However they are worded, all statements below give machine-learned estimates of the named method's results, not calculations or measurements. Some random noise has been added.

According to ML-DFT-HSE06, the binding energy (positive if they attract) (between neutral defects) for a La–Ti defect pair (La_{Al}–Ti_{i}) in zinc-blende aluminum arsenide (F-43m, No. 216) equals 1.2 eV.
The ML-DFT-HSE06 functional places the binding energy (neutral defects, positive if bound) for P substituting for In next to interstitial vanadium in CuAu-type In0.5Ga0.5As (long-range-ordered alloy) at 1.72 eV.
For the binding energy Eb (energy released on pairing) for neutral pair from neutral constituents for a P_O-Pt_Sc pair in cubic Sc2O3, the ML-DFT-HSE06 value is 0.7 eV.
In ML-DFT-HSE06, the Eb (positive means attraction) for neutral pair from neutral constituents associated with Cr on Si's site next to interstitial B in 3C-SiC (F-43m) is 2.5 eV.
Checked the ML-DFT-HSE06 E_bind (energy released on pairing) for neutral pair from neutral constituents for the W–Sc complex (W_N–Scᵢ) in Si₂N₂O (disilicon dinitride oxide) (Cmc2₁) and got about 3.8 eV.
Our ML-DFT-HSE06 estimate of the binding energy of the complex (neutral defects, energy cost of separating the pair) for the lithium interstitial complexed with a substitutional vanadium impurity in diamond (C) is 1.13 eV.
In the case of a complex of a substitutional Pd impurity at the Zn site and a substitutional Be impurity at the Zn site in zinc-blende ZnS, the association energy for neutral defects (isolated defects minus complex) from ML-DFT-HSE06 is about 1.0 eV.
For a system consisting of La_Cd–N_Te in zinc blende CdTe, the ML-DFT-HSE06 binding energy of the complex (neutral defects, energy released on pairing) is 2.4 eV.
The ML-DFT-HSE06 data give the pairing energy (neutral pair from neutral constituents, energy cost of separating the pair) for manganese on a lattice site paired with yttrium on a lattice site in diamond (carbon) as 2.89 eV.
The ML-DFT-HSE06 number for the pair stabilization energy (energy saved by combining two neutral defects into a neutral complex) of a complex of an added ruthenium atom on top of the layer and the Te_Se substitutional defect at nearest-neighbour separation in 1L WSe₂ is about 0.6 eV.
The entry for the (H_i–Ni_i) defect complex in rutile tin(IV) oxide records the ML-DFT-HSE06 E_bind for neutral pair from neutral constituents (positive = bound) as about 0.5 eV.
